InTa₂Zr (space group P4₂/mmc, #131) was studied in ML-r2SCAN, where its estimated band gap equals 0.00 eV.